Estimates, from a fitted model

For each compound: ML-estimated static dielectric constant; ML-estimated highest zone-centre phonon frequency [wavenumbers]
As3Ba5O15Ta 12.7 914
Sr3FeCrO6 13.4 650
LiAgMoO4 8.0 894
PbSn0.6Ti0.4O3 690 707
Al0.95Ga0.05N 9.1 776
NaScMo3O8 16.6 829
PrSr4B3O10 11.1 1314
Li2MnNb2V2O12 17.7 923
BaTi2CuO6 (P4mm, tetragonal) 86 798
Ba2LaNbO5.7Se0.3 44.7 769
Sr2ErSbO6 16.3 754
La2SrTm2O7 25.0 650
NaAlGeO4 6.1 912
Te3P2S11 12.1 579
Ca2S(PO4)2 8.2 1221
LiMn1.81Ti0.19O4 14.7 676
SrSiWO6 21.1 1049
Pb2C3F7 16.1 1327
Sr2HoNbO6 28.3 791
VSnO3 17.0 719
SmMn2Se5 18.2 231
SnIBr (Pnma) 31.2 170
MoPbIrO6 23.2 850
MnRuF6 6.3 596
NiS4Y2 (Fd-3m, cubic) 15.1 369
PbSn0.3Ti0.7O3 408 773
Sr2DyNbPr0.0054Ce0.0126O6.04 29.1 789
ScMn2VO6 16.0 777
SrCe2(CuO3)2 27.2 595
SrGe0.95Mn0.05O3 16.7 758
KSr6Ta3O14 18.1 850
Mg0.96Cu0.04V2O6 12.2 986